Estimates for ideal, clean interfaces

## Pt<sub>2</sub>Ge<sub>3</sub>(001)/ThO<sub>2</sub>(111) junction
ML-estimated r2SCAN+rVV10 results
remark: this method failed a lab check: work of separation
work of separation: 1 J/m²

## ZrGeTe<sub>4</sub>(010)/GaAs(110) junction
ML-estimated r2SCAN+rVV10 results
work of separation: 0.3 J/m²

## Y<sub>4</sub>C<sub>5</sub>(110)/MgTe<sub>2</sub>(100) junction
ML-estimated r2SCAN+rVV10 results
remark: this method failed a lab check: work of separation
work of separation: 1.2 J/m²

## ZnSe(100)/La<sub>2</sub>O<sub>2</sub>S(01-11) junction
ML-estimated r2SCAN+rVV10 results
work of separation: 0.8 J/m²

## Mo<sub>5</sub>Si<sub>3</sub>(101)/TbZn(110) junction
ML-estimated r2SCAN+rVV10 results
work of separation: 3.2 J/m²

## PdSi(011)/Fe(100) junction
ML-estimated r2SCAN+rVV10 results
work of separation: 3.8 J/m²

## Pm-3m TiRu(110) on P42/m PdS(110)
ML-estimated r2SCAN+rVV10 results
remark: this method failed a lab check: work of separation
work of separation: 2.8 J/m²

## Co(0001)/Pd<sub>2</sub>Si(0001) interface
ML-estimated r2SCAN+rVV10 results
remark: this method has passed no lab check, and failed one on pairs that react
work of separation: 3.3 J/m²

## P63/mmc V2GaC(0001) on Fd-3m La2Hf2O7(110)
ML-estimated r2SCAN+rVV10 results
remark: this method failed a lab check: work of separation
work of separation: 1.4 J/m²

## P6/mmm LaCu2(0001) on Fm-3m Ag(111)
ML-estimated r2SCAN+rVV10 results
work of separation: 2.2 J/m²

## MnAs(10-10)/ZnAs(010) junction
ML-estimated r2SCAN+rVV10 results
remark: this method failed a lab check: work of separation
work of separation: 1.1 J/m²

## F-43m SiGe(110) on Fm-3m Li3Sb(110)
ML-estimated r2SCAN+rVV10 results
work of separation: 1.3 J/m²